Machine-learning estimates, not calculations

I4/mcm Mo2B(101) on P6/mmm FeSn(10-10) by surrogate r2SCAN+rVV10 → work of separation 3.27 J/m²
CaSO$_{4}$ (010) with a β-W (100) overlayer by surrogate r2SCAN+rVV10 (remark: this method failed a lab check: work of separation) → work of separation 0.87 J/m²
P63/mmc Ru(0001) on F-43m ZnS(110) by surrogate r2SCAN+rVV10 (remark: this method failed a lab check: work of separation) → work of separation 1.86 J/m²
ε-GaSe (0001) with a Li (111) overlayer by surrogate r2SCAN+rVV10 (remark: this method failed a lab check: work of separation) → work of separation 0.63 J/m²
Cu$_{2}$GeS$_{3}$ (010) with a Hf$_{3}$Ge$_{2}$ (110) overlayer by surrogate r2SCAN+rVV10 (remark: this method failed a lab check: work of separation) → work of separation 3.03 J/m²
P63mc MoN(10-10) on F-43m NiMnSb(110) by surrogate r2SCAN+rVV10 → work of separation 2.5 J/m²
RuSi (110) with a HfSi (210) overlayer by surrogate r2SCAN+rVV10 (remark: this method failed a lab check: work of separation) → work of separation 2.98 J/m²
VIr$_{3}$ (100) with a Bi$_{2}$Ru$_{2}$O$_{7}$ (100) overlayer by surrogate r2SCAN+rVV10 → work of separation 2.77 J/m²
Ti$_{2}$N (110) with a SrPd$_{2}$ (111) overlayer by surrogate r2SCAN+rVV10 → work of separation 2.56 J/m²
P42/mnm CrO2(110) on F-43m YNiSb(110) by surrogate r2SCAN+rVV10 (remark: this method failed a lab check: work of separation) → work of separation 2.6 J/m²
P63/m Nb3S4(10-10) on Fd-3m YPt2(110) by surrogate r2SCAN+rVV10 → work of separation 2.04 J/m²
ZrSi$_{2}$ (021) with a Pt (100) overlayer by surrogate r2SCAN+rVV10 → work of separation 4.9 J/m²